# A fitted model's guesses (not calculations)

ML-r²SCAN with HSE06 band edges run on VRh in contact with InGaP2(110) (remark: this method failed a lab check) finished: n-type barrier height = 0.81 eV
ML-DFT-PBEsol run on Bi6TaO12 (R-3), (10-14) surface finished: surface energy σ = 0.36 J m⁻²